Learned estimates of DFT results for known or invented materials (not simulated directly)

trigonal CaMg$_5$Sb$_4$ (P$\bar{3}$m1), T = 300 K
functional: ML-r²SCAN+rVV10
median lifetime of the phonons responsible for heat conduction: 5.6 ps

AlNbO4 (I41md), at 300 K
functional: ML-DFT-r2SCAN
median lifetime of the phonons responsible for heat conduction: 3.35 ps

rhombohedral Ba$_2$Pr$_2$NiS$_2$O$_{12}$ (R$\bar{3}$), T = 300 K
functional: ML-r²SCAN+U
median lifetime of the phonons responsible for heat conduction: 7.1 ps

Sr24MgIr7O48 (P-1), at 300 K
functional: ML-DFT-r2SCAN
median lifetime of the phonons responsible for heat conduction: 8.0 ps

Ce3CsGeS7 (C2), at 300 K
functional: ML-DFT-r2SCAN
median lifetime of the phonons responsible for heat conduction: 13.2 ps

Bi6PdBr10 (P-1), at 300 K
functional: ML-r²SCAN+rVV10
median lifetime of the phonons responsible for heat conduction: 9.7 ps

triclinic CsRbMnS$_2$ (P1), T = 300 K
functional: ML-r²SCAN+rVV10
median lifetime of the phonons responsible for heat conduction: 6.8 ps

tetragonal Ba$_4$CaF$_{10}$ (I4/m), T = 300 K
functional: ML-DFT-r2SCAN
median lifetime of the phonons responsible for heat conduction: 12.4 ps

Pb2Fe2OSe2F2 (P1), at 300 K
functional: ML-DFT-r2SCAN
median lifetime of the phonons responsible for heat conduction: 4.5 ps

InAsO4 (P21/c), at 300 K
functional: ML-r²SCAN+U
median lifetime of the phonons responsible for heat conduction: 10.7 ps

rhombohedral TcCl$_2$ (R3m), T = 300 K
functional: ML-r²SCAN+rVV10
median lifetime of the phonons responsible for heat conduction: 17.4 ps

Dy2SnSe5 (Pbam), at 300 K
functional: ML-DFT-r2SCAN
median lifetime of the phonons responsible for heat conduction: 9.1 ps

monoclinic Y$_2$MgMnO$_6$ (P2$_1$/c), T = 300 K
functional: ML-r²SCAN+U
median lifetime of the phonons responsible for heat conduction: 13.8 ps

YLaO3 (Ibca), at 300 K
functional: ML-DFT-r2SCAN
median lifetime of the phonons responsible for heat conduction: 24.4 ps

orthorhombic Ca$_2$CdP$_2$ (Cmc2$_1$), T = 300 K
functional: ML-DFT-r2SCAN
median lifetime of the phonons responsible for heat conduction: 13.9 ps

orthorhombic Zn$_2$Ag$_8$TeWO$_{12}$ (Pccn), T = 300 K
functional: ML-DFT-r2SCAN
median lifetime of the phonons responsible for heat conduction: 3.04 ps